Estimates, from a fitted model

For each compound: ML-estimated bandgap [eV]; ML-estimated Debye characteristic temperature [K]; ML-estimated maximum zone-centre phonon frequency [THz]; ML-estimated atomic volume [Å³]
Na0.4Au0.6SmP2S6 | 2.2, 225, 18.2, 22.7
Ag<sub>4</sub>K<sub>2</sub>Te<sub>3</sub> | 1.1, 141, 4.81, 28.5
Zn<sub>2</sub>SmNO<sub>2</sub> | 2.4, 415, 19.8, 13.04
V<sub>3</sub>ErBa<sub>2</sub>O<sub>11</sub> | 3.0, 330, 28.5, 15.50
Cu<sub>2</sub>GeSe<sub>1.3</sub>S<sub>1.7</sub> | 1.4, 280, 11.4, 19.88
Ga<sub>0.995</sub>Ge<sub>0.005</sub>S | 2.6, 248, 11.0, 21.6
CsFe2B3O7 | 3.1, 373, 43.5, 13.20
Li<sub>2</sub>Pd<sub>0.06</sub>Pt<sub>0.94</sub>O<sub>3</sub> | 2.1, 391, 18.1, 9.32
Cu<sub>2</sub>FeSn<sub>0.31</sub>Si<sub>0.69</sub>S<sub>4</sub> | 1.8, 323, 14.6, 18.67
K2PS8 | 2.7, 206, 18.6, 25.8
Mg<sub>0.03</sub>Ba<sub>0.97</sub>Al<sub>2</sub>O<sub>4</sub> | 6.5, 435, 28.1, 14.77
Zn1.85Cd1.15P2 | 1.1, 275, 9.28, 19.26
Lu<sub>0.03</sub>Nd<sub>0.97</sub>VO<sub>4</sub> | 3.6, 396, 26.2, 14.36
Ru<sub>2</sub>Ga<sub>3</sub>Br<sub>15</sub> | 2.1, 131, 9.42, 30.8
BiOCl<sub>0.21</sub>Br<sub>0.79</sub> | 2.8, 175, 15.0, 20.3
Lu<sub>0.22</sub>Ho<sub>0.78</sub>VO<sub>4</sub> | 3.7, 416, 26.9, 13.19